Approximate values from a learned model:

According to ML-r2SCAN, orthorhombic O3SnZn (I222, #23) has a bulk modulus of 161 GPa.

At the ML-PBEsol level, trigonal BeNi2Si2 (P-3m1, #164) shows a bulk modulus of 182 GPa.

According to ML-r2SCAN, orthorhombic Cu5PtZn3 (Imm2, #44) has a bulk modulus of 154 GPa.

At the ML-r2SCAN level, orthorhombic Lu2S4Sr (Pnma, #62) shows a bulk modulus of 68 GPa.

According to ML-r2SCAN, tetragonal Hf15O32Si (I-42m, #121) has a bulk modulus of 209 GPa.

At the ML-r2SCAN level, tetragonal AlCo4Ge8Sr8Y6 (P4mm, #99) shows a bulk modulus of 44.1 GPa.

At the ML-r2SCAN level, tetragonal B6Co15P2Pd (I4/mcm, #140) shows a bulk modulus of 247 GPa.

According to ML-r2SCAN, hexagonal AuNi6Rh (P-6m2, #187) has a bulk modulus of 205 GPa.